# Predictions of a model fitted to DFT for real and hypothetical materials (not first-principles results)

ML-r²SCAN+rVV10 predicts that the Pm-3m CsBr(110)/Pnma Ca2Si(011) interface (remark: this method failed a lab check) has an ideal work of separation (W_sep) of 0.5 J/m^2.
ML-r²SCAN+rVV10 predicts that Ba2As3 (space group P21/c) has a formation energy of -1.1 eV atom⁻¹.
ML-r2SCAN gives the (111) surface of TaCo2W2 (space group Pmmm) a surface energy of 3.1 J/m^2.
an ML model of a dielectric-dependent hybrid with spin–orbit coupling gives the KNbO3–Ba0.5Sr0.5Sn0.25Ti0.75O3 heterointerface on Ba0.5Sr0.5Sn0.25Ge0.75O3(001) (remark: this method failed a lab check) a conduction band offset (second layer relative to the first layer) of 0.7 eV.